Machine-learning estimates, not calculations

At the estimated r²SCAN+rVV10 level, Pnnm Zr2Se(100) on P-3m1 La2O2S(0001) (remark: this method failed a lab check: work of separation) shows an ideal work of separation of 0.88 J/m2. According to estimated r²SCAN+rVV10, P2/c ScTaO4(110) on I41/a CaMoO4(001) has an ideal work of separation of 1.27 J/m2. According to estimated r²SCAN+rVV10, P6₂22 CrSi₂(101̄0)/F4̄3m CdSe(110) has an ideal work of separation of 1.59 J/m2. At the estimated r²SCAN+rVV10 level, Fm3̄m CaF₂(111)/R3̄m NaLuS₂(101̄4) shows an ideal work of separation of 0.54 J/m2. At the estimated r²SCAN+rVV10 level, P4/mmm CoPt(101)/P6₃/mmc Dy(0001) shows an ideal work of separation of 3.92 J/m2. According to estimated r²SCAN+rVV10, Pm-3m VRh3(100) on P-3m1 ZrS2(0001) (remark: this method failed a lab check: work of separation) has an ideal work of separation of 2 J/m2. According to estimated r²SCAN+rVV10, P6222 NbGe2(0001) on F-43m ScNiSb(110) (remark: this method failed a lab check: work of separation) has an ideal work of separation of 2.38 J/m2. According to estimated r²SCAN+rVV10, P63/mmc Tl(0001) on Im-3m Li(110) has an ideal work of separation of 1.18 J/m2. At the estimated r²SCAN+rVV10 level, Pnma Cr3C(001) on I-42d CuGaS2(103) (remark: this method failed a lab check: work of separation) shows an ideal work of separation of 3.38 J/m2. According to estimated r²SCAN+rVV10, R-3m KNdS2(10-14) on F-43m ZnTe(110) has an ideal work of separation of 0.37 J/m2. At the estimated r²SCAN+rVV10 level, Im3̄m Mo(110)/Pm3̄m SrHg(100) shows an ideal work of separation of 2.46 J/m2. According to estimated r²SCAN+rVV10, P6₃/mmc Ru(101̄0)/P6₃/mmc Ti₂AlN(0001) has an ideal work of separation of 6.21 J/m2. At the estimated r²SCAN+rVV10 level, P6/mmm VB₂(101̄1)/P6₃mc BeO(101̄0) (remark: this method failed a lab check: work of separation) shows an ideal work of separation of 0.78 J/m2. At the estimated r²SCAN+rVV10 level, Ia3̄ Ho₂O₃(110)/Pnma YAlO₃(001) shows an ideal work of separation of 2.01 J/m2. At the estimated r²SCAN+rVV10 level, Pm3̄m MgAu(100)/P4/nmm BaHI(001) (remark: this method failed a lab check: work of separation) shows an ideal work of separation of 0.42 J/m2. According to estimated r²SCAN+rVV10, Pnnm RuSb₂(110)/Fm3̄m Na₂S(110) has an ideal work of separation of 0.58 J/m2.